Task: estimate the ML-r2SCAN result for ordered SnSe<sub>0.75</sub>S<sub>1.25</sub> in No. 2.
Answer: conduction-band effective mass 0.42 mₑ

Task: estimate the ML-r2SCAN result for Li<sub>3</sub>Sc<sub>3</sub>TiSe<sub>2</sub>S<sub>6</sub> in No. 4.
Answer: conduction-band effective mass 1.79 mₑ

Q: What does ML-r2SCAN+rVV10 give for ordered Rb<sub>0.5</sub>Na<sub>0.5</sub>LaBr<sub>4</sub> in No. 10?
A: The conduction-band effective mass is 27.6 mₑ.

Task: estimate the ML-r2SCAN result for Ba<sub>2</sub>CaC<sub>6</sub>O<sub>6</sub>F<sub>6</sub> in No. 148.
Answer: conduction-band effective mass 5.5 mₑ

Q: What does ML-r2SCAN give for BaSrY4Cu2O10 in Pmc21?
A: The conduction-band effective mass is 19.5 mₑ.

Task: estimate the ML-r2SCAN+rVV10 result for Br4Cs2I2Pd in P21/c.
Answer: conduction-band effective mass 0.53 mₑ

Task: estimate the ML-r2SCAN+rVV10 result for MgSbS<sub>2</sub>Br in No. 12.
Answer: conduction-band effective mass 0.44 mₑ

Q: What does ML-r2SCAN+rVV10 give for ordered Cs<sub>0.5</sub>Li<sub>0.5</sub>PbBr<sub>3</sub> in No. 1?
A: The conduction-band effective mass is 0.64 mₑ.